silver thiophosphate (110) with a Cu2CdSiSe4(110) overlayer by ML-r²SCAN+rVV10 with HSE06 band edges => valence band step from Ag3PS4 to Cu2CdSiSe4 0.54 eV